Approximate values: calculated results with some random noise added.

For a Σ9(114) GB in W (model 2) with Cl replacing the W atom at the expanded site, approximate HSE06 (Ansatz, on a learned potential's structure, coarse mesh) gives the segregation energy per defect as -2.8 eV.
For the energy barrier for migration within the (0 0 1) plane of Mo migration by the interstitial mechanism in WSe2 (P63/mmc, bulk 2H, charge +1, unpaired electrons: 5), approximate HSE06 yields 0.60 eV.
We report the approximate HSE06 (0/-) CTL above the VBM for a complex of nitrogen substituting for oxygen and nitrogen substituting for oxygen in sapphire (alumina) as 3.72 eV.
The work of separation that approximate r²SCAN+rVV10 assigns to SnSb<sub>2</sub>Te<sub>4</sub>(0001) [R-3m] with a Bi<sub>2</sub>Se<sub>3</sub>O<sub>10</sub>(110) [C2/c] overlayer is about 0.29 J m⁻².
Within approximate LDA (VASP, on a learned potential's structure), the segregation energy per defect for the Ru (10-15) grain boundary (structure 2) with S at interstitial site 1 comes to about -2.16 eV.
With approximate HSE06, the (2+/+) CTL above the VBM for a carbon vacancy defect in 4H-silicon carbide is about 1.54 eV.
